Calculated results with some random noise added

Crystal	Space group	Case	Method	Remark	Result
θ-aluminum(III) oxide	C2/m, No. 12	interstitial K diffusion, q = +1	approximate DFT-r2SCAN	-	migration energy barrier along the [0 1 0] direction 0.58 eV
monoclinic hafnium(IV) oxide	P2_1/c, No. 14	Mg-Sn pair (Mg_Hf–Sn_Hf)	approximate DFT-HSE06	-	E_bind (positive if bound) for neutral defects 0.03 eV
GaP (gallium monophosphide)	-	S-vacancy pair (S_P–V_Ga)	approximate DFT-HSE06	v_Ga can rearrange into a lower defect	E_bind (positive if bound) for E_F at the CBM 1.89 eV
Ga2O3	C2/m	He migration by the interstitial mechanism, β-phase, charge 0	approximate DFT-r2SCAN	-	migration energy barrier along the [0 1 0] direction 0.66 eV